Estimated by a model fitted to DFT

[ML-estimated r2SCAN+rVV10] TaAs2(10-1)/Ba2ZrO4(110) interface (remark: this method failed a lab check: work of separation): work of interfacial separation = 0.8 J m-2
[ML-estimated r2SCAN+rVV10] TiAl(101)–Sr2TiO4(001) interface (remark: this method failed a lab check: a work of adhesion's change between two substrates): work of separation (WoS) = 1.26 J m-2
[ML-estimated r2SCAN+rVV10] FeP2(001)/trigonal SiO2(10-10) interface: work of interfacial separation = 2.98 J m-2
[ML-estimated r2SCAN+rVV10] Cmcm Y3Ge4(001) on Pna21 CdP2(100) (remark: this method failed a lab check: work of separation): work of interfacial separation = 1.42 J m-2
[ML-estimated r2SCAN+rVV10] PbSb2O6(10-12)/BeSe(100) interface: work of interfacial separation = 2.16 J m-2
[ML-estimated r2SCAN+rVV10] Cmcm InBr(010) on Pnma BiF3(010): work of interfacial separation = 0.28 J m-2
[ML-estimated r2SCAN+rVV10] Ti6O(0001)/HoTl(111) interface: work of interfacial separation = 3.02 J m-2
[ML-estimated r2SCAN+rVV10] Nb(110)–Sr2TiO4(001) interface (remark: this method failed a lab check: a work of adhesion's change between two substrates): work of separation (WoS) = 1.38 J m-2
[ML-estimated r2SCAN+rVV10] TaN(10-11) (P-6m2)/CoGe2(201) interface: work of interfacial separation = 3.78 J m-2
[ML-estimated r2SCAN+rVV10] Pnma Pd3B(001) on P-4m2 Si3Ge(112) [diamond structure (110)] (remark: this method failed a lab check: work of separation): work of interfacial separation = 3.02 J m-2
[ML-estimated r2SCAN+rVV10] RbNdS2(10-14)/CaCN2(01-12) interface: work of interfacial separation = 0.47 J m-2
[ML-estimated r2SCAN+rVV10] Ba2Nb5O9(001)/KInTe2(110) interface (remark: this method failed a lab check: work of separation): work of interfacial separation = 0.76 J m-2
[ML-estimated r2SCAN+rVV10] Ti6O(0001)/Li(110) interface: work of interfacial separation = 2.04 J m-2
[ML-estimated r2SCAN+rVV10] HfTe5(010)/PtAl(111) interface: work of interfacial separation = 1.08 J m-2
[ML-estimated r2SCAN+rVV10] Pt(001) on Nb-ended Nb2AlC(0001) (211 MAX structure) (remark: this method has passed no lab check, and failed one on pairs that react): work of separation (WoS) = 6.68 J m-2
[ML-estimated r2SCAN+rVV10] NiAl(110)/CaGa4O7(110) interface (remark: this method failed a lab check: work of separation): work of interfacial separation = 1.97 J m-2